Machine-learning estimates, not calculations

| Compound | System | Method | Remark | Result |
|---|---|---|---|---|
| sapphire (Al2O3) | Hf on Al's site next to Re on Al's site | ML-HSE06 | shallow levels aren't counted | (+4/+3) level measured from the valence band maximum 0.69 eV |
| monoclinic HfO2 | Sn at a site normally held by Hf and N occupying one O site side by side | ML-estimated HSE06 | shallow levels aren't counted | location of ε(+4/+3) above the valence band edge 1.08 eV |